Provenance: each value below was estimated by a machine-learned model emulating the named method, and none was calculated or measured. Some random noise has been added.

For the Ag(111)/Mo₅Si₃(101) boundary decorated with N at an areal density of 13.5 nm^-2 (remark: this method has passed no lab check, and failed one on pairs that react), the relaxed work of separation (impurity left on the energetically preferred surface) at the ML-predicted r²SCAN+rVV10 level of theory is about 0.5 J m⁻².
The table lists the ML-predicted DFT-r2SCAN interfacial segregation energy for Te on a host lattice site in the interfacial region of WNi₄ (relaxed from COD 1523560)/Si(001) (remark: an idealized interface) as -1.88 eV.
When a defect pair of substitutional indium and substitutional carbon in diamond cubic silicon is treated with ML-predicted DFT-HSE06, the pair binding energy for neutral defects (energy released on pairing) is about 1.0 eV.
This section concerns the Ti–P complex (Ti<sub>i</sub>–P<sub>O</sub>) in rhombohedral LaAlO<sub>3</sub>, whose pair binding energy (neutral pair from neutral constituents, energy released on pairing) in ML-predicted DFT-HSE06 is about 4.9 eV.
The entry for the (Zr$_{\mathrm{i}}$ + S$_{\mathrm{O}}$) complex in cubic Sc$_2$O$_3$ records the ML-predicted DFT-HSE06 binding energy (positive if they attract) (between neutral defects) as 1.0 eV.
